Surrogate-model predictions

{"formula": "Fm-3m TaN(100) on Ima2 Ba2In2O5(100)", "xc": "estimated r2SCAN+rVV10", "remark": "this method failed a lab check: work of separation", "ideal work of separation [J/m^2]": 2.6}
{"formula": "tetragonal ZrSiSe(001) on top of tetragonal Cu₂HgGeS₄(001)", "xc": "estimated r2SCAN+rVV10", "remark": "this method failed a lab check: work of separation", "ideal work of separation [J/m^2]": 0.31}
{"formula": "I-42d CuGaS2(101) on C2/c LuNbO4(22-1)", "xc": "estimated r2SCAN+rVV10", "ideal work of separation [J/m^2]": 0.62}
{"formula": "TaN(112̄0) (P6̄2m) on top of orthorhombic CaAg(010)", "xc": "estimated r2SCAN+rVV10", "ideal work of separation [J/m^2]": 1.9}
{"formula": "cubic Ta₃Al₂C(110) on top of tetragonal AlInP₂(100) [zincblende (110)]", "xc": "estimated r2SCAN+rVV10", "remark": "this method failed a lab check: work of separation", "ideal work of separation [J/m^2]": 2.33}
{"formula": "Pm-3m SrMg(111) on Fm-3m PaN(111)", "xc": "estimated r2SCAN+rVV10", "ideal work of separation [J/m^2]": 1.92}
{"formula": "Fe(110) coating on ZrO₂(110) (polar orthorhombic hafnia type)", "xc": "estimated r2SCAN+rVV10", "remark": "this method failed a lab check: a work of adhesion's change between two substrates", "ideal work of separation [J/m^2]": 2.13}
{"formula": "Pm-3m KHgF3(110) on Fd-3m C(111)", "xc": "estimated r2SCAN+rVV10", "ideal work of separation [J/m^2]": 2.23}
{"formula": "cubic ZrMo₂(110) on top of trigonal Ti₃O(101̄1)", "xc": "estimated r2SCAN+rVV10", "ideal work of separation [J/m^2]": 4.17}
{"formula": "hexagonal Pt₂Si₃(0001) on top of tetragonal CrO₂(101)", "xc": "estimated r2SCAN+rVV10", "ideal work of separation [J/m^2]": 2.41}
{"formula": "tetragonal Sn(110) on top of tetragonal Nb₄O₅(201)", "xc": "estimated r2SCAN+rVV10", "ideal work of separation [J/m^2]": 1.24}
{"formula": "cubic ZrO₂(111) on top of SiC(111)B (F4̄3m)", "xc": "estimated r2SCAN+rVV10", "ideal work of separation [J/m^2]": 2.19}
{"formula": "P-6m2 WC(10-11) on I4/mmm Y2BiO2(103)", "xc": "estimated r2SCAN+rVV10", "ideal work of separation [J/m^2]": 2.13}
{"formula": "L10 MnPt(101) on top of tetragonal YSi₂(103)", "xc": "estimated r2SCAN+rVV10", "ideal work of separation [J/m^2]": 2.79}
{"formula": "tetragonal Cr₅B₃(112) on top of hexagonal Pr(0001)", "xc": "estimated r2SCAN+rVV10", "ideal work of separation [J/m^2]": 3.49}
{"formula": "tetragonal K₂HgO₂(001) on top of hexagonal GaN(112̄0)", "xc": "estimated r2SCAN+rVV10", "ideal work of separation [J/m^2]": 0.76}
{"formula": "W(110) on WSi-ended W5Si3(110) (W5Si3 structure)", "xc": "estimated r2SCAN+rVV10", "remark": "this method has passed no lab check, and failed one on pairs that react", "ideal work of separation [J/m^2]": 5.11}
{"formula": "C15 YRh₂(111) on top of L12 VRh₃(111)", "xc": "estimated r2SCAN+rVV10", "ideal work of separation [J/m^2]": 4.03}
{"formula": "tetragonal NbPd₃(112) on top of rhombohedral CrBr₃(0001)", "xc": "estimated r2SCAN+rVV10", "remark": "this method failed a lab check: work of separation", "ideal work of separation [J/m^2]": 0.58}
{"formula": "Fm-3m Co2MnSn(110) on F-43m GaAs(110)", "xc": "estimated r2SCAN+rVV10", "remark": "this method failed a lab check: work of separation", "ideal work of separation [J/m^2]": 1.87}
{"formula": "monoclinic Nb₆C₅(110) on top of CsCl-type NdCd(100)", "xc": "estimated r2SCAN+rVV10", "ideal work of separation [J/m^2]": 3.2}
{"formula": "Fm-3m Cu(110) on Pnma ThSe2(101)", "xc": "estimated r2SCAN+rVV10", "remark": "this method failed a lab check: work of separation", "ideal work of separation [J/m^2]": 1.52}
{"formula": "CsCl-type LiTl(100) on top of monoclinic Bi₂In₄S₉(100)", "xc": "estimated r2SCAN+rVV10", "remark": "this method failed a lab check: work of separation", "ideal work of separation [J/m^2]": 1.18}
{"formula": "Ag(111) coating on SiO₂(100) (rutile type)", "xc": "estimated r2SCAN+rVV10", "remark": "this method failed a lab check: a work of adhesion's change between two substrates", "ideal work of separation [J/m^2]": 0.45}
{"formula": "Fm-3m Rb2PtCl6(100) on P213 RuGe(100)", "xc": "estimated r2SCAN+rVV10", "ideal work of separation [J/m^2]": 0.46}
{"formula": "fcc Pt(100) on top of orthorhombic PdF₄(010)", "xc": "estimated r2SCAN+rVV10", "remark": "this method failed a lab check: work of separation", "ideal work of separation [J/m^2]": 1.97}
{"formula": "Pm-3m YbPd(110) on P42/mnm IrO2(110)", "xc": "estimated r2SCAN+rVV10", "ideal work of separation [J/m^2]": 2.93}
{"formula": "P63mc Ru7B3(0001) on Pm-3m TiRu(111)", "xc": "estimated r2SCAN+rVV10", "ideal work of separation [J/m^2]": 5.06}
{"formula": "hexagonal NiSb(101̄0) on top of orthorhombic RuP₂(010)", "xc": "estimated r2SCAN+rVV10", "remark": "this method failed a lab check: work of separation", "ideal work of separation [J/m^2]": 1.92}
{"formula": "Im-3m Cr(110) on Pa-3 PdAs2(100)", "xc": "estimated r2SCAN+rVV10", "ideal work of separation [J/m^2]": 3.01}
{"formula": "cubic YbHg(111) on top of monoclinic MgV₂O₆(001)", "xc": "estimated r2SCAN+rVV10", "remark": "this method failed a lab check: work of separation", "ideal work of separation [J/m^2]": 2.05}
{"formula": "hexagonal YCu₅(101̄0) on top of rhombohedral KBrO₃(112̄0)", "xc": "estimated r2SCAN+rVV10", "remark": "this method failed a lab check: work of separation", "ideal work of separation [J/m^2]": 5.83}